LuMo6S8 (space group R-3), (01-12) surface; ML-r2SCAN; work function Φ 5.18 eV
MnGeON (space group P4/nmm), (001) surface plane; ML-r²SCAN+rVV10; work function Φ 4.72 eV